# ML estimates for known or invented materials

hexagonal Th₄Sb₂As₇Ru₇Pt₆ in P-6, hexagonal was studied in ML-r²SCAN, where its intraband plasma frequency equals 2.0 eV.
Within ML-r²SCAN, the Be₃Sc/a-ZrO₂ interface (remark: a learned potential made the glass; this method failed a lab check) is found to have an EWF of 3.6 eV.